Estimated by a model fitted to DFT

Calculations on a tantalum–tungsten defect pair (TaHf–WHf) in monoclinic hafnium oxide with estimated HSE06 (remark: shallow levels aren't counted) yield a (-/2-) CTL above the VBM of 5.34 eV.

With ML-HSE06, we obtain for interstitial C next to interstitial Mn in 4H-SiC (P63mc) (remark: shallow levels aren't counted) a (3+/2+) CTL above the VBM of 0.13 eV.

Calculations on a phosphorus–vacancy defect pair (PY–VO) in cubic yttrium oxide with ML-estimated HSE06 (remark: shallow levels aren't counted) yield a (+/0) CTL below the CBM of 1.56 eV.

Calculations on a complex of a substitutional chromium impurity and a substitutional vanadium impurity in diamond (carbon) with surrogate HSE06 yield an Eb for (Cr_C-vanadium_C)^{•} from Cr_C^{×} + vanadium_C^{•} (energy cost of separating the pair) of 1.64 eV.

With ML-estimated HSE06, we obtain for diffusion of the C_N-V_N complex in aluminum nitride (charge state -2) a migration barrier of 4.78 eV.

Calculations on a vacancy of Hf next to interstitial Cu in HfZrO4 (Pc) (an ordered alloy) with estimated HSE06 (remark: shallow levels aren't counted) yield a (2+/+) CTL above the VBM of 0.9 eV.

With ML-HSE06, we obtain for a beryllium–nitrogen defect pair (BeMo–NS) in 2H-molybdenum disulfide (P63/mmc, #194) (remark: shallow levels aren't counted) a (2-/3-) CTL above the VBM of 1.14 eV.

Calculations on a missing As atom neighboring Zn substituting for B in cubic BAs with estimated HSE06 yield an Eb for (Zn_B-V_As)^{×} from Zn_B′ + V_As^{•} (energy cost of separating the pair) of 2.21 eV.

With estimated HSE06, we obtain for a silicon–hydrogen defect pair (Si_O–H_i) in θ-alumina (C2/m, #12) an Eb for neutral defects (energy cost of separating the pair) of 3.32 eV.

Calculations on a magnesium–silicon defect pair (MgSr–SiO) in tetragonal strontium titanate (I4/mcm, #140) with estimated HSE06 yield an Eb for (Mg_Sr-Si_O)^{••••••} from Mg_Sr^{×} + Si_O^{••••••} (energy cost of separating the pair) of 1.05 eV.

Calculations on a cadmium–magnesium defect pair (CdB–MgB) in h-boron nitride (P63/mmc, #194) with ML-HSE06 yield an Eb for (Cd_B-Mg_B)^{•} from Cd_B^{×} + Mg_B^{•} (energy cost of separating the pair) of 1.46 eV.

Calculations on In on Zr's site next to interstitial Cu in monoclinic ZrO2 (P21/c) with ML-predicted HSE06 yield an Eb for (In_Zr-Cu_i)^{×} from In_Zr′ + Cu_i^{•} (energy cost of separating the pair) of 0.43 eV.

Calculations on Si on O's site next to interstitial Fe in rutile GeO2 (P42/mnm) with ML-estimated HSE06 yield an Eb for (Si_O-Fe_i)^{•} from Si_O^{×} + Fe_i^{•} (energy cost of separating the pair) of 1.57 eV.

With ML-r²SCAN, we obtain for Cr migration by the interstitial mechanism in Si (Fd-3m) (diamond-cubic, charge +3) a migration barrier of 1.33 eV.

Calculations on a calcium–lanthanum defect pair (CaSi–LaZr) in zircon (ZrSiO4) with ML-estimated HSE06 (remark: shallow levels aren't counted) yield a (+/0) CTL above the VBM of 0.62 eV.

With ML-estimated HSE06, we obtain for a silicon–zirconium defect pair (SiO–ZrSi) in α-quartz silica an Eb for neutral defects (energy cost of separating the pair) of 0.41 eV.